Formula	Space group	Case	Theory	Formation energy [eV]
Ta2Ti5Nb4V3Ir3	C2/m, monoclinic	neutral tantalum vacancy (Vac_{Ta}), Ta-rich	ML-r2SCAN	3.14
AcAlAs	P4/nmm	neutral As vacancy, As-rich	ML-r2SCAN	3.13
TbTi3V3MoC16	P-1	neutral Tb vacancy, Tb-rich	ML-r2SCAN	4.48
TiSnSi2Se6	R3, rhombohedral	neutral selenium vacancy (V_{Se}), Se-rich	ML-r²SCAN+rVV10	2.29